Estimates for ideal, clean interfaces

{"formula": "P63/mmc Zr2InN(0001) on R-3m Ba3V2O8(0001)", "xc": "surrogate r2SCAN+rVV10", "remark": "this method failed a lab check: work of separation", "W_sep [J/m²]": 0.36}
{"formula": "film of TmMg (100) on Rb₂ZnCl₄ (001)", "xc": "surrogate r2SCAN+rVV10", "remark": "this method failed a lab check: work of separation", "W_sep [J/m²]": 0.58}
{"formula": "Fm-3m Ir(111) on Pnma Cs2S(100)", "xc": "surrogate r2SCAN+rVV10", "remark": "this method failed a lab check: work of separation", "W_sep [J/m²]": 0.77}
{"formula": "film of Pb (111) on Si-terminated Mo₅Si₃ (110)", "xc": "surrogate r2SCAN+rVV10", "remark": "this method has passed no lab check, and failed one on pairs that react", "W_sep [J/m²]": 1.18}
{"formula": "film of SrTiO₃ (100) on Ca₃Ti₂O₇ (100)", "xc": "surrogate r2SCAN+rVV10", "W_sep [J/m²]": 2.93}
{"formula": "P-3m1 Ta2C(01-11) on P-6m2 TaN(11-20)", "xc": "surrogate r2SCAN+rVV10", "W_sep [J/m²]": 3.59}
{"formula": "film of cubic TaN (100) on BaNb₄O₆ (001)", "xc": "surrogate r2SCAN+rVV10", "W_sep [J/m²]": 1.9}
{"formula": "film of BaZnO₂ (10-10) on TiO₂ (110) (P4₂/mnm)", "xc": "surrogate r2SCAN+rVV10", "W_sep [J/m²]": 2.05}
{"formula": "film of ErMg (110) on Mg₂Si (110)", "xc": "surrogate r2SCAN+rVV10", "remark": "this method failed a lab check: work of separation", "W_sep [J/m²]": 1.89}
{"formula": "film of NdGa₂ (0001) on KBiS₂ (11-20)", "xc": "surrogate r2SCAN+rVV10", "remark": "this method failed a lab check: work of separation", "W_sep [J/m²]": 1.88}
{"formula": "film of YMg (100) on CoPt (001)", "xc": "surrogate r2SCAN+rVV10", "W_sep [J/m²]": 4.16}
{"formula": "film of PdTe (10-10) on ScS (100)", "xc": "surrogate r2SCAN+rVV10", "W_sep [J/m²]": 0.88}
{"formula": "film of LaRh (010) on NbC (100)", "xc": "surrogate r2SCAN+rVV10", "W_sep [J/m²]": 1.67}
{"formula": "film of Cr₅B₃ (101) on SrCu₂O₂ (101)", "xc": "surrogate r2SCAN+rVV10", "remark": "this method failed a lab check: work of separation", "W_sep [J/m²]": 2.54}
{"formula": "P63/mmc Co(10-11) on F-43m AlSb(110)", "xc": "surrogate r2SCAN+rVV10", "remark": "this method failed a lab check: work of separation", "W_sep [J/m²]": 2.16}
{"formula": "film of CrSb (0001) on K (111)", "xc": "surrogate r2SCAN+rVV10", "W_sep [J/m²]": 1.13}